Machine-learning estimates, not calculations

## monoclinic gallium(III) oxide, (Ta_{Ga} + Si_{O}) complex
estimated HSE06 hybrid DFT results
pairing energy (neutral pair from neutral constituents, > 0 is attractive): 2.18 eV

## HfO2 (Pca21), B on Hf's site next to Cd on Hf's site
ML-estimated HSE06 hybrid DFT results
pairing energy (B_{Hf}^+ + Cd_{Hf}^+ ⇌ (B_{Hf}–Cd_{Hf})^2+, > 0 is attractive): 1.3 eV